Neural-network predictions for real and hypothetical materials (not calculations)

We ran ML-r2SCAN on the (1 0 1) facet of NbZn$_3$Cu$_2$Ni$_6$Au$_4$ in P4/mmm and found that its E$_{vac}$ − E$_F$ is 4.6 eV.
When amorphous Sm0.6Mg0.4O1.3 on GaN is calculated with ML-r2SCAN with hybrid band edges (remark: a learned potential made the glass; this method failed a lab check; 4f levels left out), the electron barrier height is 1.2 eV.
We ran ML-r2SCAN+rVV10 on LiAc2Ge3 in Fmmm and found that its K$_0$ is 63 GPa.
We ran ML-r2SCAN+rVV10 on Ga$_2$SnBr$_8$ in C2/m and found that its m$_h$* is 2.5 m_0.
When the point defect N$_{\mathrm{Se}}$ in CdZn$_3$Se$_4$ in P-4m2 is calculated with ML-r2SCAN+rVV10 with HSE06 band edges (remark: further charges may be stable), the E(0/-1) - E$_{VBM}$ is 0.1 eV.
We ran ML-HSE06 on Ca$_3$In$_2$Cl$_8$ in C2/m and found that its estimated E$_{gap}$ is 4.7 eV.
We ran ML-r2SCAN+U on LiCeO$_2$ in I4$_1$/amd and found that its effective mass of electrons is 0.7 m_0.
We ran ML-RPBE on the (1 0 0) facet of MnPd$_{12}$Sn$_3$ in P4/mmm and found that its sulfur adsorption energy calculated with the RPBE functional is -1.4 eV.
When the (0 0 1) facet of Pd$_4$AgZn$_3$ in Pmmm is calculated with ML-r2SCAN, the E$_{vac}$ − E$_F$ is 4.3 eV.
We ran ML-r2SCAN on KLaGd6HfTiN10 in P-1 and found that its modulus of rigidity is 83 GPa.
We ran ML-HSE06 with spin–orbit coupling on a Si$_{0.875}$Sn$_{0.125}$/In$_{0.625}$Al$_{0.375}$P heterostructure (substrate: Ge(001)) (remark: this method failed a lab check) and found that its CBO (In$_{0.625}$Al$_{0.375}$P − Si$_{0.875}$Sn$_{0.125}$) is 0.6 eV.
When a-Nb$_2$Si$_2$O$_9$/SiGe is calculated with ML-r2SCAN with hybrid band edges (remark: a learned potential made the glass; this method failed a lab check), the electron barrier height is 1.0 eV.